ML estimates for possibly hypothetical materials.

We ran ML-r2SCAN+rVV10 with HSE06 band edges on TaSe3 (001) on a Cu2O (110) substrate (remark: this method failed a lab check) and found that its Ec − EF at the interface is 1.19 eV.
When Fd-3m Pd13Te3(110) on I41/a NbO2(100) is calculated with ML-r2SCAN+rVV10 with HSE06 band edges (remark: this method failed a lab check), the Ec − EF at the interface is 0.58 eV.
We ran ML-r2SCAN+D3 on a-GeSbTe (atomic ratio Ge:Sb:Te = 30:13:57) (remark: a learned potential made the glass) and found that its formation energy is 0.03 eV/atom.
We ran ML-r2SCAN with HSE06 band edges on the point defect N(O) in La2Zr2O7 (lanthanum zirconium oxide) [C2/m, #12] (remark: further charges may be stable) and found that its (−/0) level relative to the valence band maximum is 2.10 eV.